Formula; Symmetry; Case; Theory; Remark; Result
film of crystalline TiZrN2 on a-Al2O3; -; -; ML-r²SCAN; a learned potential made the glass; unrelaxed W_sep 1.57 J/m2
tetragonal ZnSnAs2(110) covered by cubic LiCl(100); -; -; ML-r²SCAN+rVV10 with HSE06 band edges; -; valence-band edge of LiCl above that of ZnSnAs2 -3.14 eV
Nb4W2C5; C2/m; -; ML-r²SCAN; -; compression modulus 280 GPa
non-crystalline SiMgLaOxNy (Si:Mg:La = 47:30:23, O:N = 50:50); -; -; ML-r²SCAN+rVV10; a learned potential made the glass; E_form -2.22 eV/atom
P41212 Ti5Si4(001) on P4/nmm BaZrN2(001); -; -; ML-r²SCAN+rVV10 with HSE06 band edges; this method failed a lab check; Schottky barrier height for electrons 0.02 eV
CdMgGe2As4; I-4; Cu-for-Mg substitution (Cu_Mg), growth conditions giving the lowest defect formation energy; ML-r²SCAN+rVV10 with HSE06 band edges; further charges may be stable; energy of defect formation with the Fermi level at the gap centre 0.44 eV
FeCuSe2; P-4m2; Mg-for-Cu substitution (Mg_Cu); ML-r²SCAN with HSE06 band edges; further charges may be stable; donor level (+/0) above Ev 1.14 eV
4H-SiC with an a-Ta0.7Dy0.3O2.2 overlayer; -; -; ML-r²SCAN with hybrid band edges; "a learned potential made the glass; this method failed a lab check; 4f levels left out"; conduction band offset (Ta0.7Dy0.3O2.2 relative to 4H-SiC) 0.32 eV
C20H11ClN2O2; Imm2; -; ML-r²SCAN+rVV10; -; electron effective mass m* 6.0 m_e
tetragonal HgCdTe2(112) [zincblende (110)] covered by tetragonal Ba2PbO4(001), coincidence cell 2; -; -; ML-r²SCAN+rVV10; this method failed a lab check; work of separation (WoS) 0.50 J/m2
CaB2F8; Pnma; neutral B vacancy defect (Vac_B), B-rich limit; ML-r²SCAN; -; E_form 13.17 eV
cubic MgRh2O4(110) covered by orthorhombic Zn2SnO4(100) [spinel (110)], coincidence cell 2; -; -; ML-r²SCAN+rVV10; this method failed a lab check; work of separation (WoS) 2.69 J/m2